Estimates for ideal, clean interfaces

Compound & Method & Remark & Result \\
\hline
MoB(110) (α-MoB structure)–Au(001) interface & estimated r2SCAN+rVV10 & this method has passed no lab check, and failed one on pairs that react & separation work 2.65 J/m2 \\
Pr$_2$O$_2$Te(101)/Bi$_2$Te$_3$(0001) interface & estimated r2SCAN+rVV10 & - & ideal work of separation (W$_{sep}$) 0.4 J/m2 \\
NdNbO$_4$(22-1)/Cu$_2$HgSiSe$_4$(010) interface & estimated r2SCAN+rVV10 & - & ideal work of separation (W$_{sep}$) 0.78 J/m2 \\
P-43m Cu3TaS4(100) on P42/mmc PtS(101) & estimated r2SCAN+rVV10 & - & ideal work of separation (W$_{sep}$) 0.61 J/m2 \\
Cm ScAl3N4(010) [wurtzite (11-20)] on P63mc GaN(11-20) & estimated r2SCAN+rVV10 & - & ideal work of separation (W$_{sep}$) 4.29 J/m2 \\
P42/mnm ZnF2(100) on P212121 Ag2GeO3(010) & estimated r2SCAN+rVV10 & - & ideal work of separation (W$_{sep}$) 1.11 J/m2 \\
Ta-terminated TaN(0001) (tungsten carbide structure)–Na(110) interface & estimated r2SCAN+rVV10 & this method has passed no lab check, and failed one on pairs that react & separation work 1.84 J/m2 \\
P63/mcm Hf5Al3N(10-10) on F-43m ThNiSn(110) & estimated r2SCAN+rVV10 & this method failed a lab check: work of separation & ideal work of separation (W$_{sep}$) 2.87 J/m2 \\
Ni$_3$B(010)/La$_2$O$_2$Te(102) interface & estimated r2SCAN+rVV10 & this method failed a lab check: work of separation & ideal work of separation (W$_{sep}$) 1.7 J/m2 \\
TiRu(100)/hexagonal CdSe(10-10) interface & estimated r2SCAN+rVV10 & this method failed a lab check: work of separation & ideal work of separation (W$_{sep}$) 1.89 J/m2 \\
Gd$_2$BiO$_2$(001)/CdF$_2$(111) interface & estimated r2SCAN+rVV10 & this method failed a lab check: work of separation & ideal work of separation (W$_{sep}$) 2.74 J/m2 \\
Sr(001) on Si-ended Mo3Si(110) (A15 structure) & estimated r2SCAN+rVV10 & this method has passed no lab check, and failed one on pairs that react & separation work 2.06 J/m2 \\
Be(0001)/Sr$_4$P$_2$O(001) interface & estimated r2SCAN+rVV10 & this method failed a lab check: work of separation & ideal work of separation (W$_{sep}$) 0.98 J/m2 \\
P63/mmc Zr(10-11) on Pnma ThS2(100) & estimated r2SCAN+rVV10 & this method failed a lab check: work of separation & ideal work of separation (W$_{sep}$) 2.3 J/m2 \\
ScB$_2$(11-20)/MgH$_2$(101) interface & estimated r2SCAN+rVV10 & this method failed a lab check: work of separation & ideal work of separation (W$_{sep}$) 1.95 J/m2 \\
V$_3$S(110)/Ca$_3$PN(100) interface & estimated r2SCAN+rVV10 & this method failed a lab check: work of separation & ideal work of separation (W$_{sep}$) 1.81 J/m2 \\